Neural-network predictions (not first-principles results)

With ML-DFT (r2SCAN), we obtain for triclinic Zn8Al4TaSb3N16 [P1, triclinic] a predicted bandgap energy of 2.06 eV.
Calculations on the In0.5Ga0.5As0.1875P0.8125/In0.125Al0.75Ga0.125P0.8125Sb0.1875 heterojunction grown on GaAs(001) with ML-HSE06+SOC (remark: this method failed a lab check) yield a conduction-band edge of the second layer above that of the first layer of -0.07 eV.
With ML-DFT (r2SCAN), we obtain for Si7Pd [P63/mmc] a predicted bandgap energy of 0.00 eV.
With ML-DFT (r2SCAN), we obtain for paired Sn-on-Mg and Mg-on-Sn antisites in tetragonal inverse spinel Mg2SnO4 (charge: 0) a total energy change on exchanging the positions of two nearby atoms of 1.19 eV.